# A fitted model's guesses for known or invented materials (not simulated directly)

We ran ML-DD-RSH-CAM on an In-on-S substitution in Pb1 S1 (Fm-3m, cubic) (remark: further charges may be stable) and found that its (+1/0) defect level above the top of the valence band is 0.45 eV.
We ran ML-r²SCAN on a PtSb/ZnO(0001) Schottky contact and found that its interfacial energy per unit area (γ_int) is 1.12 J/m².
We ran ML-r²SCAN on a NbCo2/β-Ga2O3(100) Schottky contact and found that its interfacial energy per unit area (γ_int) is 0.94 J/m².
When amorphous Sb16As6P61S17 is calculated with an ML model of a learned potential, the ρ is 3.64 g/cm^3.